Estimates for ideal, clean interfaces

Within ML-estimated r²SCAN+rVV10, ZrOS (100) covered by Ti₂N (111) (remark: this method failed a lab check: work of separation) is found to have an interfacial work of separation of 3.03 J/m².